# Learned estimates of DFT results for real and hypothetical materials

formula & symmetry & system & theory & remark & result \\
\hline
crystalline Nb$_3$MoN$_4$/a-HfSiO$_4$, with 7 O/nm² at the interface & - & - & ML-r2SCAN & a learned potential made the glass; this method failed a lab check & effective work function 5.73 eV \\
rhombohedral LiZrTiVC$_2$S$_2$ & R3m & (0001) slab & an ML model of the study of adsorption in HSE06+D4 (starting from r2SCAN+rVV10's structures) & - & ΔE$_{ads}$(CO) at the HSE06-D4 level -0.54 eV \\
triclinic C$_{10}$H$_{15}$N$_3$OS & P-1 & point defect O$_{i}$ & ML-HSE06 & further charges may be stable & ε(+1/0) − E$_v$ 0.40 eV \\
largely disordered Hf$_3$Ca/a-Al$_2$O$_3$, with 4.5 O/nm² at the interface & - & - & ML-r2SCAN & a learned potential made the glass & work of adhesion W$_{ad}$ for rigid separation 3.34 J/m^2 \\
Nb$_2$O$_5$(100) deposited on cubic C(100) & - & - & ML-r2SCAN+rVV10 with HSE06 band edges & - & E$_v$(film) - E$_v$(substrate) -2.34 eV \\
CeRhP2 & Amm2 & (111) surface & ML-RPBE & - & DFT (RPBE) adsorption energy for C* 2.93 eV \\
triclinic C$_{12}$H$_8$CoN$_5$S$_2$ & P-1 & - & ML-r2SCAN+rVV10 & - & bulk modulus B 16.2 GPa \\
Si$_2$N$_2$O(010) deposited on BaMg$_2$P$_2$(10-11) & - & - & ML-r2SCAN+rVV10 with HSE06 band edges & - & E$_v$(film) - E$_v$(substrate) -1.95 eV \\
triclinic Y$_4$Hf$_3$O$_{12}$ & P-1 & point defect Cl$_{O}$ & ML-HSE06 & further charges may be stable & ε(+1/0) − E$_v$ 5.08 eV \\
NiTe$_2$/ML α-In$_2$Se$_3$ (octahedral In down) contact & - & - & ML-r2SCAN+rVV10 & - & work of adhesion W$_{adh}$ for rigid separation 0.32 J/m^2 \\
Li8MgHf9B36 & R-3m & - & ML-r2SCAN & - & predicted E$_{gap}$ 0.00 eV \\
orthorhombic La$_4$SbO$_4$I & Cmmm & - & ML-r2SCAN & - & hole effective mass 0.61 m_0 \\
Ba$_3$Si/a-HfO$_2$ & - & - & ML-r2SCAN & a learned potential made the glass; this method failed a lab check & effective work function 3.22 eV \\
tetragonal SrPtSb & I4$_1$md & - & ML-r2SCAN+rVV10, from the Fermi surface & - & average plasma frequency 3.72 eV \\
monoclinic KNd$_2$Y$_6$NbO$_{15}$ & Pc & temperature: 300 & ML-r2SCAN & - & isotopically pure average lattice thermal conductivity at 300 K (r2SCAN, BTE) 2.32 W/m-K \\
I4mm BaSrTi2O6(100) [perovskite (110)] on P213 RuGe(110) & - & - & ML-r2SCAN+rVV10 with HSE06 band edges & - & E$_v$(film) - E$_v$(substrate) -3.03 eV \\
FrRuF6 & P4/ncc & - & ML-r2SCAN & without LO-TO splitting & maximum zone-center phonon frequency (no LO-TO splitting) 683 cm⁻¹ \\
glassy W–Al–Ti (70 at.% W, 23 at.% Al and 7 at.% Ti) & - & - & ML-r2SCAN & a learned potential made the glass & formation energy per atom 0.24 eV/atom \\
Gd4Ge3O12 & C222 & - & ML-PBEsol & - & static dielectric constant κ 14.1 \\
In$_{0.5}$Al$_{0.0625}$Ga$_{0.4375}$As/In$_{0.4375}$Al$_{0.4375}$Ga$_{0.125}$As$_{0.1875}$P$_{0.8125}$ heterojunction grown on InP(001) & - & - & ML-HSE06 with spin–orbit coupling & this method failed a lab check & E$_c$(second layer) - E$_c$(first layer) 0.61 eV \\
monoclinic SnTa$_4$O$_8$ & Cm & - & ML-r2SCAN & - & E$_f$ -2.57 eV/atom \\
rhombohedral rhodium trifluoride & R-3c & point defect Rh$_{i}$ & ML-r2SCAN with HSE06 band edges & further charges may be stable & ε(+1/0) − E$_v$ 1.76 eV \\
alpha-tantalum & - & Ge at infinite dilution & ML-r2SCAN & - & solution energy E$_{sol}$ (elemental solute reference) -0.56 eV \\
monoclinic Co$_3$Si$_5$Mo$_{11}$N$_8$ & C2/m & - & ML-r2SCAN & - & predicted E$_{gap}$ 0.00 eV \\
tetragonal sodium periodate & I4$_1$/a & point defect F$_{O}$ & ML-HSE06 & further charges may be stable & ε(0/-1) − E$_v$ 2.40 eV \\
triclinic C$_4$H$_{14}$MnGa$_8$O$_6$ & P-1 & (010) slab & ML-r2SCAN+rVV10 & - & γ$_{surf}$ 0.36 J/m^2 \\
tetragonal NdNiGaN & P4/nmm & - & ML-r2SCAN+rVV10 & - & bulk modulus B 137 GPa \\
amorphous Tb0.7Nb0.3O1.8 on 4H-SiC & - & - & ML-r2SCAN with hybrid band edges & a learned potential made the glass; this method failed a lab check; 4f levels left out & ΔE$_c$ (insulator minus the semiconductor) -0.16 eV \\
trigonal ZnSn$_4$ & P3$_1$21 & - & ML-r2SCAN & without LO-TO splitting & maximum zone-center phonon frequency (no LO-TO splitting) 160 cm⁻¹ \\
monoclinic ordered Zn$_{0.75}$Cd$_{0.25}$O & Cm & - & ML-r2SCAN & - & G 31.7 GPa \\
Ru3C on amorphous HfSiO4 & - & - & ML-r2SCAN & a learned potential made the glass & work of adhesion W$_{ad}$ for rigid separation 1.01 J/m^2 \\
SnInNbO$_x$ glass (Sn:In:Nb = 54:34:12) & - & - & ML-r2SCAN+rVV10 & a learned potential made the glass & E 116 GPa \\